Estimates, from a fitted model

For each compound: ML-estimated hardness H [gigapascals]; ML-estimated energy of formation [eV/at.]; ML-estimated volume per atom [Å^3]; ML-estimated Debye temperature Θ_D [K]; ML-estimated thermal conductivity κ [W/(cm K)]
Al2V | 4.45 -0.24 14.70 601 0.136
Ta0.5Nb0.5C0.93 | 14.9 -0.75 11.05 660 0.484
Rh0.978Ru0.0234Fe0.0026Ir0.006Ni0.006As | 7.2 -0.51 15.24 324 0.064
Pd0.96Fe0.014Pt0.006Bi1.02Ag0.03Se0.94S0.02 | 2.72 -0.38 22.3 180 0.052
GaRh2 | 4.25 -0.48 13.75 330 0.137
Ti2Al0.77Sn0.23C | 5.4 -0.76 14.01 644 0.299
LiTbGe | 4.20 -0.76 20.4 342 0.0275
Ce5Fe6Mn4Si10 | 7.5 -0.61 16.22 393 0.0384
LaTe6 | 1.20 -0.62 34.0 153 0.112
Sb4Si3 | 3.77 0.06 27.7 232 0.059
Ni0.24Pt0.16Fe0.4Cr0.2 | 2.38 -0.13 12.58 371 0.195
FH4NO4 | 0.211 -0.55 9.53 291 0.0128
GaTa4C5 | 17.9 -0.57 11.14 511 0.192
Sc0.946Fe3.934Al7.2Ge0.8 | 8.4 -0.42 14.38 522 0.102
PbPd2.38Au0.62 | 2.35 -0.28 16.88 208 0.207
FeAsRh | 4.62 -0.35 13.80 292 0.053
Gd0.59Ho0.41Zn5 | 3.71 -0.35 17.24 323 0.225
Ru2Ta | 8.0 -0.21 15.00 338 0.161
La0.1Lu1.9O3 | 11.6 -3.89 14.30 385 0.066
Ti0.9Nb0.1C | 31.1 -0.96 10.56 895 0.353
AuFe6 | 3.44 0.07 12.98 344 0.349
Gd2.985Nd0.015Sc1.994P0.006Ga3O12 | 11.5 -3.29 12.68 480 0.0372
Ti0.54V0.46C | 33.3 -0.78 9.77 900 0.293
Cl2GeTa5 | 5.5 -0.61 18.40 252 0.0297